Values estimated by a neural network for known or invented materials

With ML-r²SCAN+rVV10 with HSE06 band edges, we obtain for a thallium(0001) coating on Sr-terminated strontium hafnate (101) (orthorhombic perovskite type) an electron barrier of 2.74 eV.